# Estimates from a network trained on simulations for possibly hypothetical materials

ML-r2SCAN+rVV10 run on SiBiPbIN2O9 (space group P3m1), (01-11) surface finished: surface energy γ = 0.48 J/m²
ML-r²SCAN run on cubic NaBa4U3O12 (space group Im-3m, cubic) finished: effective mass of electrons = 5.6 m₀
ML-r2SCAN+rVV10 with HSE06 band edges run on orthorhombic Sr3GeO(010)/fluorite ThO2(111) junction finished: valence-band offset (Sr3GeO minus ThO2) = 4.96 eV
ML-r²SCAN run on crystalline Cr3Hf on amorphous HfSiO4 (remark: a learned potential made the glass) finished: unrelaxed work of adhesion = 2.85 J/m²
ML-r2SCAN with HSE06's shift run on amorphous As59Te23Se18 (remark: a learned potential made the glass; this method failed a lab check) finished: predicted Tauc band gap = 0.88 eV
ML-r²SCAN run on Sr3Ta3Ge2N5 (space group P21/m) finished: ρ(300 K) = 44.8 μΩ cm
ML-r²SCAN run on cubic Ir3As3Ge4 (space group Im-3m, cubic), (211) surface plane finished: WF = 4.75 eV
ML-r2SCAN+rVV10 run on tetragonal SrNb4O6(001)/rhombohedral As(01-12) stack (remark: this method failed a lab check) finished: W_sep = 0.93 J/m²
ML-r²SCAN run on non-crystalline TaGaGeSb (atomic ratio Ta:Ga:Ge:Sb = 63:11:16:10) (remark: a learned potential made the glass) finished: DC dielectric constant = 19.2
ML-r2SCAN+rVV10 run on SiC:H glass (29 at.% Si, 16 at.% C and 55 at.% H, 1.973 g/cm3) (remark: a learned potential made the glass) finished: formation energy per atom (E_form) = 0.03 eV/atom
ML-r2SCAN+U+rVV10 run on rhombohedral CoHfF6 (space group R-3m, rhombohedral) finished: effective mass of electrons = 29 m₀
ML-r²SCAN run on ScZn/AlN(0001) finished: interface energy = 1.37 J/m²
ML-r2SCAN+rVV10 run on I-42d SiO2(110) on I41/amd YVO4(110) (remark: this method failed a lab check) finished: W_sep = 2.07 J/m²
ML-r²SCAN run on hexagonal CoTi3S6 (space group P6_322, hexagonal), neutral Vac_Ti defect, Ti-rich conditions finished: ΔE_f = 4.86 eV
ML-r2SCAN+rVV10 with HSE06 band edges run on sinoite-type Si2N2O(010) with a CoAl(110) overlayer finished: φ_Bn = 4.08 eV
ML-r2SCAN+rVV10 run on tetragonal GaAsS4 (space group I-4, tetragonal) (remark: without LO-TO splitting) finished: highest-frequency Γ mode without LO–TO splitting = 420 cm^-1
ML-r2SCAN+rVV10 run on orthorhombic BeSiN2(010)/trigonal La2O2S(0001) stack (remark: this method failed a lab check) finished: W_sep = 1.96 J/m²
ML-r2SCAN+rVV10 with HSE06 band edges run on hexagonal InSb (indium(III) antimonide) (space group P6_3mc, hexagonal), O_Sb defect, at the chemical potential limit most favorable to the defect (remark: further charges may be stable) finished: energy of defect formation with the Fermi level at the gap centre = 2.12 eV
ML-r²SCAN run on RhSn/CdS(000-1) finished: interface energy = 0.89 J/m²
ML-r2SCAN+rVV10 run on amorphous Si54Ca29Sr17 oxynitride with 24% N (remark: a learned potential made the glass) finished: elastic modulus (E) = 86 GPa
ML-r²SCAN run on cubic Al (aluminium) (space group Fm-3m, cubic), tungsten dissolved at low concentration finished: solution energy relative to the elemental solute = -0.13 eV
ML-r²SCAN run on LaPt2Bi (space group Cmcm) finished: K_0 = 105 GPa
ML-r2SCAN with HSE06 band edges run on Cu2As/Cd2SeTe(001) (remark: this method failed a lab check) finished: φ_Bn = 0.13 eV
ML-r2SCAN+rVV10 run on GeSbSe glass (atomic ratio Ge:Sb:Se = 38:41:21) (remark: a learned potential made the glass) finished: density = 5.53 g/cc
ML-r²SCAN run on monoclinic In2MgS4 (space group C2/c, monoclinic) (remark: without LO-TO splitting) finished: highest-frequency Γ mode without LO–TO splitting = 369 cm^-1
ML-r²SCAN run on body-centered cubic tantalum metal, barium dissolved at low concentration finished: solution energy relative to the elemental solute = 5.01 eV
ML-r2SCAN+rVV10 with HSE06 band edges run on orthorhombic InGaAlSb3 (space group Imm2, orthorhombic), Ga_In defect, at the chemical potential limit most favorable to the defect (remark: further charges may be stable) finished: energy of defect formation with the Fermi level at the gap centre = -0.04 eV
ML-r2SCAN+rVV10 run on monoclinic Ba3SiO (space group C2/m, monoclinic) finished: enthalpy of formation = -1.36 eV/atom
ML-r2SCAN on a learned potential's paths run on triclinic Ca4Mg6Zr2Si3O20 (space group P-1, triclinic), oxygen vacancy hopping, ion charge: -2, path: the easiest finished: E_m = 0.90 eV
ML-r2SCAN+rVV10 with HSE06 band edges run on matlockite-type LaOCl(001) with a CuAu(101) overlayer finished: φ_Bn = 2.08 eV
ML-r2SCAN+U and HSE06 run on monoclinic Ca2GaLiTe6 (space group P2_1/c, monoclinic) finished: ε_s = 20.4
ML-HSE run on Cd(Al2H6OF)2(FAlN)2 (space group P-1) finished: optical dielectric constant = 2.82